Surrogate-model predictions

The 1NN complex of Ge on the Ga sublattice with a single Mn atom replacing Ga in hexagonal GaN was studied in ML-HSE06, where its binding energy of the neutral pair equals 2.12 eV.